These calculated values have been blurred a little, so none is exact.

As for the $\mathrm{Ge_{La}}$–$\mathrm{Ge_{La}}$ complex in hexagonal La$_2$O$_3$, the metastable charge-state transition level (0/−) referenced to the VBM with approximate r2SCAN meta-GGA comes out at 3.60 eV.
Method: approximate HSE06 hybrid DFT; property: metastable charge-state transition level (−/2−) referenced to the VBM; structure: the $\mathrm{Si_{Sc}}$–$\mathrm{N_{O}}$ complex in bixbyite Sc$_2$O$_3$; value: 5.1 eV.
In this work, the metastable charge-state transition level (2−/3−) referenced to the VBM for Hf vacancy in monoclinic HfO2 (P21/c) at the approximate r2SCAN meta-GGA level is about 0.7 eV.
System: Al on Hf's site next to interstitial Cu in monoclinic HfO2 (P21/c); functional: approximate HSE06 hybrid DFT; metastable charge-state transition level (−/2−) referenced to the VBM: about 5.2 eV.
What does approximate HSE06 hybrid DFT give for the metastable charge-state transition level (−/2−) referenced to the VBM of the $\mathrm{La_{Hf}}$–$\mathrm{La_{Hf}}$ complex in monoclinic ordered Hf$_{0.5}$Zr$_{0.5}$O$_2$ (Pc, monoclinic, atomically ordered alloy) (remark: La_Hf–La_Hf(-2) can rearrange into a lower defect; La_Hf–La_Hf can rearrange into a lower defect)? 1.1 eV.
For reference, the approximate PBE0 metastable charge-state transition level (2+/+) referenced to the VBM for a $\mathrm{N_{O}}$ center in tetragonal rutile SnO$_2$ is 1.5 eV.
This section concerns the $\mathrm{Mg_{Hf}}$–$\mathrm{F_{O}}$ complex in o-HfO$_2$ (Pca2$_1$, orthorhombic) (remark: the host may rearrange around F_O–Mg_Hf(+1)), whose metastable charge-state transition level (+/0) referenced to the VBM in approximate r2SCAN meta-GGA is about 0.00 eV.
Approximate HSE06 hybrid DFT predicts the metastable charge-state transition level (2+/+) referenced to the VBM for Na on Cd's site next to P on Te's site in zinc-blende CdTe (F-43m) (remark: the host may rearrange around Na_Cd–P_Te(+2); a lower state of Na_Cd–P_Te(+1) may be missing) to be about 0.02 eV.
For reference, the approximate r2SCAN meta-GGA metastable charge-state transition level (+/0) referenced to the VBM for Ga on Al's site next to interstitial H in wurtzite AlN (P63mc) is about 3.5 eV.
Question: For the $\mathrm{V_{O}}$–$\mathrm{B_{Be}}$ complex in wurtzite BeO (P6$_3$mc, hexagonal) (remark: B_Be–v_O(-3) can rearrange into a lower defect; B_Be–v_O can rearrange into a lower defect), what is the metastable charge-state transition level (2−/3−) referenced to the VBM in approximate r2SCAN meta-GGA? Answer: 6.7 eV.
In the case of the $\mathrm{V_{Se}}$–$\mathrm{N_{Se}}$ complex in sphalerite ZnSe, the metastable charge-state transition level (+/0) referenced to the VBM from approximate HSE06 hybrid DFT is 2.61 eV.
For the $\mathrm{V_{Sc}}$–$\mathrm{Mg_{Sc}}$ complex in bixbyite Sc$_2$O$_3$ (remark: Mg_Sc–v_Sc(-4) may not be converged), the metastable charge-state transition level (3−/4−) referenced to the VBM expected from approximate PBE0 is about 2.77 eV.
If you need the metastable charge-state transition level (0/−) referenced to the VBM for the $\mathrm{La_{Hf}}$–$\mathrm{Al_{Hf}}$ complex in monoclinic HfO$_2$ (P2$_1$/c, monoclinic) (remark: the host may rearrange around Al_Hf–La_Hf(0)), approximate HSE06 hybrid DFT gives about 1.71 eV.
The approximate HSE06 hybrid DFT result for the metastable charge-state transition level (3+/2+) referenced to the VBM of the $\mathrm{Sn_{Hf}}$–$\mathrm{S_{O}}$ complex in baddeleyite-type HfO$_2$ (remark: a level of S_O–Sn_Hf may be missing) is 1.0 eV.
